orthorhombic Al5NbTi6 (space group Cmmm, #65)
functional: ML-DFT-LDA
energy of formation: -0.37 eV per atom

rhombohedral In2Pt3Mg2 (10-14) (space group R-3m, #166)
functional: ML-r2SCAN meta-GGA
adsorption energy of O by r2SCAN: 0.15 eV

triclinic Cr2Ni5O8 (space group P-1, #2)
functional: ML-r²SCAN+U
bulk modulus: 196 GPa

crystalline TcZr–a-HfO2 interface
functional: ML-r2SCAN meta-GGA
remark: a learned potential made the glass
unrelaxed work of separation: 3.65 J/m²

crystalline CdRhN2–a-ZrO2 interface, with 2 interfacial O atoms per nm²
functional: ML-r2SCAN meta-GGA
remark: a learned potential made the glass; this method failed a lab check
effective work function: 4.44 eV

orthorhombic CdP2, selenium substitutional on phosphorus (Se_{P})
functional: ML-DD-RSH-CAM
remark: further charges may be stable
transition level above valence band (+1/0): 1.58 eV

tetragonal MgSiAs2 (space group I-42d, #122), sulfur substitutional on arsenic (S_{As})
functional: ML-HSE06 hybrid DFT
remark: further charges may be stable
transition level above valence band (+1/0): 1.38 eV

ZrTi3Ge4 (space group Pm)
functional: ML-r2SCAN meta-GGA
shear modulus: 74 GPa

melt-quenched amorphous In–Zn–Te–B–O (21.6 at.% In, 9 at.% Zn, 5.3 at.% Te, 4.9 at.% B and 59.3 at.% O)
functional: ML-r²SCAN+rVV10
remark: a learned potential made the glass
density: 6.06 g/cm³

tetragonal ZrBa4As4 (110) (space group P4_2/nmc, #137)
functional: ML-RPBE
adsorption energy of OH by RPBE: -0.34 eV

YMnInS4 (space group Imma)
functional: ML-r2SCAN meta-GGA
electronic permittivity by r2SCAN: 6.45

amorphous As48Si23Se14Te15
functional: ML-r²SCAN with HSE06's shift
remark: a learned potential made the glass; this method failed a lab check
predicted Tauc gap: 1.13 eV

monoclinic Pd6Ni3Mn3Ti4 (space group Cm, #8)
functional: ML-r2SCAN meta-GGA
bulk modulus: 158 GPa

La0.5Y0.5ScO3/CaZrO3 on LaScO3(001)
functional: an ML model of a dielectric-dependent hybrid+SOC
remark: this method failed a lab check
hole barrier from the first layer into the second: 0.54 eV

orthorhombic Bi4Sn2Ag5Mg2Sb2 (space group Amm2, #38)
functional: ML-PBEsol+SOC
resistivity at 300 K: 52 μΩ cm

triclinic C16H16O4S (01-1) (space group P-1, #2)
functional: ML-r2SCAN meta-GGA
ionization potential: 5.46 eV

Ce5Ti3CuO17 (space group Fddd)
functional: ML-r²SCAN+U
hole mass: 5.2 m_e

Mg2HfO4 (space group Imm2)
functional: ML-r2SCAN meta-GGA
shear modulus: 69 GPa

melt-quenched amorphous Si–Al–O–N (29.5 at.% Si, 9.3 at.% Al, 38 at.% O and 23.3 at.% N)
functional: ML-r2SCAN meta-GGA
remark: a learned potential made the glass
formation energy: -2.15 eV/atom

TiMo3N (space group P4/nmm)
functional: ML-DFT (PBEsol)
resistivity at 300 K: 15.9 μΩ cm

monoclinic TiMg3O5 (space group C2, #5)
functional: ML-r2SCAN meta-GGA
mean electron mass: 3.6 electron masses

orthorhombic TaRb2CsTe4 (space group Pnma, #62)
functional: ML-HSE06 hybrid DFT
predicted band gap: 2.23 eV

tetragonal WCaO4
functional: ML-r²SCANh
static permittivity: 10.2

InxAl1−xSb (x = 0.625)/InAs1−xPx (x = 0.375) heterojunction (substrate: In0.875Al0.125As(001))
functional: ML-HSE06+SOC
remark: this method failed a lab check
electron barrier from the first layer into the second: -0.93 eV